Estimates, from a fitted model

compound | ML-estimated band gap [eV]
Mg3In8Se15 1.83
VCu2.98Au0.02S4 (No. 215) 1.38
In0.1Ga0.9P (F-43m) 2.25
Cs0.08Rb0.92SnCl3 3.39
Cu1.97Zn0.98Ge0.09Si0.8742Sn0.0558Te4 1.20
Tl2In0.9Dy0.1AlTe4 1.05
NaLiTe0.8Se0.2 2.90
Zn0.3Ga0.72P0.7S0.28 2.34
Mg3SnTe4 (No. 123) 1.29
CdZn2Sc2O6 (P21/c) 3.69
K6Si10O23 (No. 38) 7.01
Cu0.994Pr0.006O 1.40
Sr2MgSi0.48Ge1.52O7 5.57
CeTiO4 2.91
Li0.4K7.6Ce2I18O53 2.58
NiC2S1.4O0.6N2 2.68